Estimates, from a fitted model

# ML-estimated formation energy [eV per atom]; ML-estimated Youngs modulus [GPa]; ML-estimated average atomic volume [Å³]; ML-estimated highest phonon frequency [cm⁻¹]; ML-estimated melting point [K]
Mo2BaRb2S8 (No. 166) | -1.13, 23.5, 28, 500, 1033
NiH2F2O | -1.68, 74, 9.2, 2500, 838
CdCs | -0.08, 9.7, 50, 100, 505
WIn3Br9Cl6 | -0.98, 16.7, 32, 380, 472
Ce2.25InNd0.75O0.87 | -1.41, 90, 26, 290, 1643
Cu3Ta2 | 0.02, 181, 14.3, 230, 1553
Y5C3 | -0.51, 81, 21, 470, 1985
HfBi2Ru2O9 | -1.78, 173, 12.4, 750, 1489
PrFO | -4.16, 153, 15.2, 440, 2347
RbGaH4 | -0.23, 14.7, 17.1, 1800, 467
CaSiGaO4F (No. 15) | -3.15, 168, 11.2, 970, 1766
AsW3O11 | -2.02, 112, 13.6, 1100, 1207
Ag2PrO3 | -1.62, 84, 15.0, 540, 1459
CrCO3 (No. 167) | -1.88, 192, 9.3, 1500, 1482
RhN | 0.08, 268, 10.2, 610, 1704
NiFeTa2 | -0.21, 229, 14.3, 290, 1779